{"formula": "C6H7N3O2", "sg": "P21/c", "case": "(100) surface", "xc": "ML-r²SCAN", "E_vac − E_VBM [eV]": 5.47}